C10H10N2S6Zn [C2/c, no. 15], 300 K
functional: ML-r2SCAN+rVV10
phonon thermal conductivity of the isotopically pure crystal: 1.14 W/mK

Sr21MgRh3W7C4 [P21/c], neutral C vacancy, C-rich
functional: ML-r2SCAN
energy of formation: 1.44 eV